compound & symmetry & theory & hole mass [m_e] \\
\hline
Cl$_{2}$O$_{3}$SSm & P2$_{1}$/m & ML-r²SCAN+rVV10 & 5.5 \\
ClIrSe & P3m1 & ML-r²SCAN+rVV10 & 1.22 \\
RbNbGeSeO4 & R-3c & ML-DFT-r2SCAN & 1.73 \\
O$_{12}$Sc$_{6}$Te & R-3 & ML-DFT-r2SCAN & 4.1 \\
AgHgI2 & P3m1 & ML-r²SCAN+rVV10 & 1.03 \\
NO$_{14}$TaW$_{3}$ & C2 & ML-r²SCAN+U+rVV10 & 3.22 \\
Ca$_{6}$In$_{3}$O$_{21}$Sb$_{4}$Y & R3 & ML-DFT-r2SCAN & 3.23 \\
InPS$_{2}$Se$_{2}$ & P1 & ML-r²SCAN+rVV10 & 0.93 \\
Cd$_{5}$Mg$_{2}$S$_{9}$Zn$_{2}$ & C2 & ML-DFT-r2SCAN & 1.14 \\
Cs$_{3}$GeSe$_{3}$ & C2/c & ML-r²SCAN+rVV10 & 2.41 \\
K2Ce(PO4)2 & P-1 & ML-DFT-r2SCAN & 9.0 \\
Na$_{2}$Se$_{2}$Sr & P2/c & ML-r²SCAN+rVV10 & 1.37 \\